Machine-learning estimates, not calculations

[ML-predicted HSE06] baddeleyite-type HfO2, Be_Hf-Li_i complex: binding energy at E_F = the host's own trapped hole's level = 0.86 eV